Estimates, from a fitted model

Columns: ML-estimated thermal conductivity [W m⁻¹ K⁻¹]; ML-estimated Debye temperature [K]; ML-estimated thermal expansion coefficient [10⁻⁶/K]; ML-estimated rigidity [GPa]
CsCl0.9Br0.1: 0.72 170 48.1 9.1
BaIn2GeS6: 0.82 240 10.9 19.1
GeSe$_{0.83}$S$_{0.17}$: 1.32 230 14.4 20.3
Er$_2$Se$_4$Sr: 1.64 230 12.2 28.9
Zr0.84Ti0.16CoSb: 11.4 390 8.6 80
Ag$_2$HgS$_4$Ti: 0.429 180 8.1 13.3
Cr$_2$H$_6$K$_2$O$_{13}$Zn$_3$: 1.67 330 19.7 16.8
orthorhombic CaBr$_{0.5}$I$_{1.5}$ (Pnnm): 1.22 150 28.4 8.6